Rough figures, taken from calculations and perturbed at random

When the magnesium–aluminum complex (Mg_Si–Al_Si) in 4H-SiC is calculated with approximate HSE06 hybrid DFT, the complex binding energy for E_F at midgap (positive means attraction) is -0.95 eV.
When the tin–gallium complex (Sn_Zn–Ga_Zn) in wurtzite ZnO (P63mc, #186) is calculated with approximate HSE06 hybrid DFT, the complex binding energy for Ga_Zn^{+} + Sn_Zn^{2+} -> (Ga_Zn-Sn_Zn)^{3+} (positive means attraction) is -0.71 eV.
When Ca on La's site next to Mg on Al's site in rhombohedral LaAlO3 (R-3c) is calculated with approximate HSE06 hybrid DFT (remark: the host may rearrange around Ca_La–Mg_Al(+2); the host may rearrange around Ca_La–Mg_Al(+1)), the (2+/+) level relative to the valence band maximum is -0.42 eV.
We ran approximate HSE06 hybrid DFT on the magnesium–lanthanum complex (Mg_Hf–La_Zr) in ordered Hf0.5Zr0.5O2 (Pc, #7) (ordered alloy phase) (remark: the host may rearrange around La_Zr–Mg_Hf(+1); the host may rearrange around La_Zr–Mg_Hf(0)) and found that its (+/0) level relative to the valence band maximum is 0.68 eV.
When Ar migration by the interstitial mechanism in HfO2 (P21/c) (monoclinic, charge 0) is calculated with approximate r2SCAN meta-GGA, the barrier to migration along the (1 0 0) plane is 2.59 eV.
We ran approximate HSE06 hybrid DFT on Sr on La's site next to Sr on La's site in hexagonal La2O3 (P-3m1) (remark: the host may rearrange around Sr_La–Sr_La(+1); a lower state of Sr_La–Sr_La(+1) may be missing; the host may rearrange around Sr_La(+1)) and found that its complex binding energy for Sr_La^{0} + Sr_La^{+} -> (Sr_La-Sr_La)^{+} (positive means attraction) is 1.69 eV.
When the tin–gallium complex (Sn_Ga–Ga_As) in cubic GaAs is calculated with approximate HSE06 hybrid DFT (remark: Ga_As–Sn_Ga(+1) can rearrange into a lower defect; Ga_As–Sn_Ga(0) can rearrange into a lower defect), the (+/0) level relative to the valence band maximum is -0.16 eV.
We ran approximate HSE06 hybrid DFT on C on N's site next to Ti on Al's site in wurtzite AlN (P63mc) (remark: C_N–Ti_Al(+4) may not be converged) and found that its (4+/+) level relative to the valence band maximum is 0.25 eV.
When the phosphorus–oxygen complex (P_S–O_S) in molybdenite (MoS2) (P63/mmc, #194) is calculated with approximate HSE06 hybrid DFT, the complex binding energy for O_S^{0} + P_S^{-} -> (O_S-P_S)^{-} (positive means attraction) is -0.42 eV.
We ran approximate r2SCAN meta-GGA on interstitial boron diffusion in Nb (Im-3m, #229) (bcc) and found that its migration barrier in all three dimensions is 0.69 eV.
We ran approximate HSE06 hybrid DFT on N on Ge's site next to Sb on Ge's site in diamond-cubic Ge (Fd-3m) and found that its complex binding energy for N_Ge^{-} + Sb_Ge^{+} -> (N_Ge-Sb_Ge)^{0} (positive means attraction) is 1.05 eV.
We ran approximate HSE06 hybrid DFT on the zirconium–zirconium complex (Zr_Al–Zr_Al) in alpha-Al2O3 (R-3c, #167) and found that its complex binding energy for Zr_Al^{0} + Zr_Al^{0} -> (Zr_Al-Zr_Al)^{0} (positive means attraction) is 1.32 eV.
We ran approximate r2SCAN meta-GGA on interstitial iron diffusion in Ge1 O2 (P42/mnm, #136) (rutile, 2+ charge state) (remark: At the highest saddle the closed shell isn't the lowest electronic state; If the spin changes on the way, to 4 unpaired electrons, the barrier in r2SCAN could be as low as 0.62 eV; If the spin changes on the way, to 2 unpaired electrons, the barrier in r2SCAN in the smaller cell could be as low as 1.18 eV) and found that its migration barrier E_m in the [0 0 1] direction is 3.07 eV.
We ran approximate HSE06 hybrid DFT on Se on Si's site next to interstitial N in diamond cubic Si (Fd-3m) and found that its complex binding energy for Se_Si^{+} + N_i^{0} -> (Se_Si-N_i)^{+} (positive means attraction) is 1.58 eV.
When the hydrogen–nitrogen complex (H_i–N_O) in Ga1 In1 O4 Zn1 (P2/m, #10) (ordered alloy phase) is calculated with approximate HSE06 hybrid DFT, the complex binding energy for E_F at midgap (positive means attraction) is 0.66 eV.
When interstitial vanadium diffusion in C (Fd-3m, #227) (diamond-cubic, 1+ charge state) is calculated with approximate HSE06 hybrid DFT, the migration barrier in all three dimensions is 3.06 eV.
When the hydrogen–phosphorus complex (H_i–P_Si) in beta-Si3N4 is calculated with approximate HSE06 hybrid DFT, the (2+/0) level relative to the valence band maximum is 1.99 eV.